Machine-learning estimates, not calculations

Compound, Space group, System, Method, Remark, Result
polar orthorhombic HfO2, -, P replacing a Hf atom paired with P at an O site, ML-estimated HSE06, shallow levels aren't counted, thermodynamic -2/-4 level above the valence band 5.39 eV
diamond cubic Si, -, Se-on-Si substitution adjacent to the Cl-on-Si substitution, ML-predicted HSE06, shallow levels aren't counted, +1/0 thermodynamic level (from VBM) 0.98 eV
4H-SiC, P63mc, interstitial C paired with Cl on the Si sublattice at nearest-neighbour distance, estimated HSE06, shallow levels aren't counted, +1/0 charge-state transition energy above the VBM 1.89 eV
HfZrO4, Pc, "Ag at a Hf site next to S on the O site, an ordered alloy", estimated HSE06, shallow levels aren't counted, +3/+1 ionization level above the VBM 1.61 eV
zinc-blende BN, -, F_N-Cu_i pair, estimated HSE06, shallow levels aren't counted, transition level above valence band (+3/+2) 1.99 eV
A-type La2O3, -, Sr on the La sublattice as a nearest neighbour of Mo on the La sublattice, surrogate HSE06, shallow levels aren't counted, transition level above valence band (-3/-4) 5.07 eV
bixbyite In2O3, -, 1NN complex of an extra F atom between lattice sites with substitutional Y on the In site, ML-HSE06, shallow levels aren't counted, ε(+1/0) above the valence band maximum 0.16 eV
tetragonal SrTiO3, I4/mcm, iodine substituting for oxygen beside a Br_O substitution, surrogate HSE06, shallow levels aren't counted, ε(+4/+2) referenced to the valence band edge 0.72 eV